Estimates, from a fitted model

For each compound: ML-estimated band gap energy [eV]; ML-estimated thermal conductivity [W/(cm K)]
Sb0.2As0.8Ga | 0.96 0.116
Cu0.98Ni0.02B2F8 | 4.34 0.0236
La5Zn5.6337Mn0.6963S7O4 | 2.13 0.0153
KYSiAg2Se5 | 2.11 0.00454
Li2GeTe3 | 0.78 0.0163
Sr0.95Ba0.05O | 5.49 0.0479
SrNd2Tl2Cr2Se8 | 0.86 0.0072
MnBi0.2Sb1.8Te4 | 0.18 0.0110
NiPb3O4 | 2.02 0.0201
GeH6CNCl3 | 4.28 0.0101
AgDySe2 | 1.76 0.0087
Bi0.46Sb1.54Se2.7S0.3 | 0.99 0.0060
YTi0.97Zr0.03O3 | 1.33 0.0324
GaSb0.18As0.82 [#216] | 0.98 0.117
TePb1.7Cd0.3Se | 0.43 0.0052
Cd0.05Ga0.99As0.95Te0.01 | 1.33 0.133